formula  symmetry  system  theory  remark  result
(130)-oriented LaRh surface  Cmcm  -  ML-r2SCAN  -  work function Φ 2.92 eV
Cs2La2HfS6  C2/m  nitrogen dopant on a sulfur site  ML-r²SCAN+rVV10 with HSE06 band edges  further charges may be stable  acceptor ionization energy (0/−) 0.83 eV
(01-15)-oriented Y4P2S surface  R-3m  -  ML-r2SCAN  -  E_surf 0.86 J/m2
(11-21)-oriented PuCoAl surface  P-62m  -  ML-r2SCAN  -  work function Φ 3.47 eV
CaWSeO5F2  P21/c  vacant fluorine site, at the allowed chemical potentials that minimize its formation energy  ML-r²SCAN with HSE06 band edges  further charges may be stable  defect formation energy at mid-gap 0.94 eV
R-3 ZnPdF6(01-12) on P42/mnm SnO2(110)  -  -  ML-r²SCAN+rVV10 with HSE06 band edges  -  valence-band edge of ZnPdF6 above that of SnO2 -1.21 eV
(011)-oriented La5Sb3Te2S2 surface  P-1  -  ML-r²SCAN+rVV10  -  work function Φ 4.00 eV
(201)-oriented CeAg6Si2 surface  P4/mmm  -  an ML model of the study of adsorption in HSE06+D4 (starting from r²SCAN's structures)  -  CO adsorption energy (HSE06+D4) -1.05 eV